Estimates for ideal, clean interfaces

According to ML-r2SCAN+rVV10, SrTe(100)/ZnO(10-10) has a work of separation of 0.88 J/m². According to ML-r2SCAN+rVV10, V3Sn(100)/NbPd3(101) has a work of separation of 4.34 J/m². According to ML-r2SCAN+rVV10, RuAl(100)/KH(100) (remark: this method failed a lab check: work of separation) has a work of separation of 1.54 J/m². At the ML-r2SCAN+rVV10 level, hexagonal La(0001)/Ba3As2O8(0001) (remark: this method failed a lab check: work of separation) shows a work of separation of 0.67 J/m². According to ML-r2SCAN+rVV10, Pnma PtGe(001) on F-43m AlP(100) (remark: this method failed a lab check: work of separation) has a work of separation of 1.63 J/m². At the ML-r2SCAN+rVV10 level, Ta3B2(111)/MgB4(001) (remark: this method failed a lab check: work of separation) shows a work of separation of 5.12 J/m². At the ML-r2SCAN+rVV10 level, Cu(111)/Ni3P(101) shows a work of separation of 3.26 J/m². At the ML-r2SCAN+rVV10 level, P63mc ZnO(11-20) on F-43m CuCl(100) shows a work of separation of 1.06 J/m². According to ML-r2SCAN+rVV10, TiSi2(001) [Fddd]/ScPd3(100) has a work of separation of 3.71 J/m². At the ML-r2SCAN+rVV10 level, ScNi2(100)/Pd2Ge(10-10) shows a work of separation of 3.79 J/m². At the ML-r2SCAN+rVV10 level, Fddd TiGe2(111) on Fm-3m LaS(100) shows a work of separation of 1.43 J/m². According to ML-r2SCAN+rVV10, PtIn2(110)/CdTe(110) (remark: this method failed a lab check: work of separation) has a work of separation of 0.99 J/m².